Approximate values: calculated results with some random noise added.

Approximate DFT (r2SCAN) ε(-2/-1) − E_v for N on O's site next to N on O's site in MgO (Fm-3m): 3.11 eV.
Applied to P in place of Sb at the interface of InAs on GaSb(001) (0.66×10¹⁴ per cm²), approximate DFT (r2SCAN) gives the shift of the VBO and CBO (InAs − GaSb) as about -0.01 eV.
The ε(0/+2) − E_v for Hf-site Ta complexed with O-site N in ordered Hf0.5Zr0.5O2 (Pc, no. 7, an ordered alloy), according to approximate hybrid DFT (HSE06), is about 1.3 eV.
With exchange and correlation described by approximate hybrid DFT (HSE06), the association energy (Fermi energy at the conduction band edge, positive if bound) for a Cu interstitial defect complexed with Hf-site Ca in m-hafnium dioxide is about 0.3 eV.
For Be in place of Ga or In at the interface of In0.5Ga0.5As on InP(001) (1.43×10¹⁴ per cm²), approximate DFT (r2SCAN) gives the E(solute at interface) − E(solute in bulk In0.5Ga0.5As) as 0.0 eV.
